Estimates from a network trained on simulations for possibly hypothetical materials (not simulated directly).

[ML-HSE06 + SOC] InAlAs (50% In)/CdSTe (6.25% Te) heterostructure, strained to InP (001) (remark: this method failed a lab check): hole barrier from the first layer into the second = 0.84 eV